1. rhombohedral NiAu2Sn4 intermetallic (space group R-3m), (0001) face: ML-DFT-r2SCAN E_vac − EF 4.29 eV
2. tetragonal La2Au4Ga3Sn intermetallic (space group P-4m2), (100) face: ML-DFT-r2SCAN E_vac − EF 4.04 eV
3. tetragonal PdAl2 intermetallic (space group I4/mcm), (112) face: ML-DFT-r2SCAN E_vac − EF 4.32 eV
4. rhombohedral Pd2HfRh intermetallic (space group R-3m), (10-17) face: ML-DFT-PBEsol E_vac − EF 4.51 eV